- Sn<sub>2</sub>In<sub>2</sub>Rb (space group I4/mmm): ML-r2SCAN+rVV10 elastic shear modulus 11 GPa
- ZnBe<sub>2</sub>Ge<sub>6</sub>N<sub>10</sub> (space group P-1): ML-DFT-r2SCAN elastic shear modulus 118 GPa
- HgBiPbO<sub>3</sub>F<sub>3</sub> (space group Pc): ML-r2SCAN+rVV10 elastic shear modulus 28 GPa
- Ga<sub>6</sub>Zn<sub>8</sub>Cu<sub>3</sub>Sr<sub>2</sub> (space group R-3m): ML-DFT-PBEsol elastic shear modulus 46 GPa
- Ti<sub>25</sub>Y<sub>3</sub> (space group P-6m2): ML-DFT-r2SCAN elastic shear modulus 44 GPa
- In<sub>2</sub>AgLa<sub>3</sub> (space group P-3m1): ML-DFT-r2SCAN elastic shear modulus 18 GPa
- YCs3S2Cl2 (space group P3): ML-DFT-r2SCAN elastic shear modulus 8 GPa
- PdMg<sub>2</sub>Sr (space group Cmcm): ML-DFT-r2SCAN elastic shear modulus 19 GPa
- ZnMg<sub>2</sub>F<sub>6</sub> (space group P4<sub>2</sub>/mnm): ML-DFT-r2SCAN elastic shear modulus 48 GPa
- ZnB₄S₇ (space group C2, #5): ML-DFT-r2SCAN elastic shear modulus 64 GPa
- AlPd<sub>2</sub>Ni (space group P4/mmm): ML-DFT-r2SCAN elastic shear modulus 76 GPa
- Co<sub>16</sub>Y<sub>6</sub>Si<sub>7</sub> (space group Fm-3m): ML-DFT-r2SCAN elastic shear modulus 86 GPa
- Ca3Cu2Sn3 (space group Cmcm): ML-DFT-r2SCAN elastic shear modulus 32 GPa
- CuIrNiY (space group R3m): ML-DFT-r2SCAN elastic shear modulus 53 GPa
- Sc3MgC (space group Pmmm): ML-DFT-r2SCAN elastic shear modulus 53 GPa
- Na3InN2 (space group I-42d): ML-r2SCAN+rVV10 elastic shear modulus 34 GPa